Predictions of a model fitted to DFT for known or invented materials:

When AgP2 [No. 14] (for T = 300 K) is calculated with ML-r2SCAN, the frequency at which the normalised accumulated lattice thermal conductivity reaches 50% is 34.6 cm-1.

When TlSi3As3 [P63/m] (at 300 K) is calculated with ML-r2SCAN+rVV10, the frequency at which the normalised accumulated lattice thermal conductivity reaches 50% is 69.5 cm-1.

When Ca2MoO8W [No. 82] (for T = 300 K) is calculated with ML-r2SCAN, the frequency at which the normalised accumulated lattice thermal conductivity reaches 50% is 61.6 cm-1.

We ran ML-r2SCAN on Al5O9Ru [No. 1] (for T = 300 K) and found that its frequency at which the normalised accumulated lattice thermal conductivity reaches 50% is 106 cm-1.

We ran ML-r2SCAN on Ca2Nb6O18Sr [No. 146] (for T = 300 K) and found that its frequency at which the normalised accumulated lattice thermal conductivity reaches 50% is 62.7 cm-1.

We ran ML-r2SCAN+U on CaMo2O4 [No. 227] (for T = 300 K) and found that its frequency at which the normalised accumulated lattice thermal conductivity reaches 50% is 60.5 cm-1.

We ran ML-r2SCAN+U on N3O12P2 [No. 148] (for T = 300 K) and found that its frequency at which the normalised accumulated lattice thermal conductivity reaches 50% is 47.2 cm-1.

We ran ML-r2SCAN on PtIrF6 [P-1] (at 300 K) and found that its frequency at which the normalised accumulated lattice thermal conductivity reaches 50% is 52.2 cm-1.